{"compound": "P63/mmc Zr2N2S(0001) on Fm-3m RbCl(100)", "method": "ML-r2SCAN+rVV10 with HSE06 band edges", "band offset VBM(Zr2N2S) − VBM(RbCl) [eV]": 2.55}
{"compound": "KLaS2(10-14) on La4Ti3O12(10-14)", "method": "ML-r2SCAN+rVV10 with HSE06 band edges", "band offset VBM(KLaS2) − VBM(La4Ti3O12) [eV]": 1.20}
{"compound": "P4/nmm Ba2OTe(001) on C2/m Ga2O3(100)", "method": "ML-r2SCAN+rVV10 with HSE06 band edges", "band offset VBM(Ba2OTe) − VBM(Ga2O3) [eV]": 2.75}
{"compound": "Ar(110) on trigonal SiO2(10-11), coincidence cell 2", "method": "ML-r2SCAN+rVV10 with HSE06 band edges", "band offset VBM(Ar) − VBM(SiO2) [eV]": -0.13}